Surrogate-model predictions

ML-r2SCAN+rVV10 predicts that I4/mcm Ir3Si(101) on I4/mmm In(110) has a work of separation per unit area of 2.8 J/m^2. ML-r2SCAN+rVV10 predicts that a hexagonal TaSi₂(0001)/hexagonal YSi₂(112̄0) junction has a work of separation per unit area of 2.7 J/m^2. ML-r2SCAN+rVV10 gives a rhombohedral PdCoO₂(0001)/tetragonal V₃B₂(100) junction a work of separation per unit area of 5.6 J/m^2. ML-r2SCAN+rVV10 gives Cmcm ZrGe2(010) on R-3m NaInS2(10-14) (remark: this method failed a lab check: work of separation) a work of separation per unit area of 1.5 J/m^2.